amorphous C78B11W11 at 2.801 g/cm³
functional: ML-r2SCAN+rVV10
remark: a learned potential made the glass
Young's modulus: 483 GPa

ZnSe0.25Te0.75/Zn0.25Cd0.5Mg0.25Se on InP(001)
functional: ML-HSE06+SOC
remark: this method failed a lab check
electron barrier from the first layer into the second: -0.82 eV

Cu2HgGeS4 (I-42m), Hg on the Cu site (Hg_Cu)
functional: ML-r2SCAN with HSE06 band edges
remark: further charges may be stable
transition level above valence band (+1/0): 1.07 eV

Fm-3m Ag(110) on I4/mmm Bi2O2Te(103)
functional: ML-r2SCAN+rVV10 with HSE06 band edges
remark: this method failed a lab check
electron barrier: -0.43 eV

Mn2Ir10W3(151) surface (Cmcm)
functional: ML-LDA
surface energy: 3.23 J/m2

CoSnS (P21/c)
functional: ML-HSE06
formation energy: -0.37 eV/atom

Ag24PdS7Br8 (P-1)
functional: ML-r2SCANh
formation energy: -0.26 eV/atom

Cr (Im-3m), dilute Mn solute
functional: ML-r2SCAN
heat of solution from its element: 0.26 eV

MgZr2Ta2N5 (R-3m)
functional: ML-r2SCAN
shear modulus: 160 GPa

NaBr(110)/CGe(110) [F-43m] interface
functional: ML-r2SCAN+rVV10 with HSE06 band edges
valence offset (film less substrate): -2.69 eV

amorphous SiO2/HfO2 with a mixed-oxide dipole layer (75% Po, 25% Dy)
functional: ML-r2SCAN
remark: a learned potential made the glass; this method failed a lab check; the HfO2 is largely crystalline
threshold shift: -0.785 V

NdPt2(110) grown on PbSe(111)
functional: ML-r2SCAN+rVV10
remark: this method failed a lab check
work of separation: 1.84 J/m²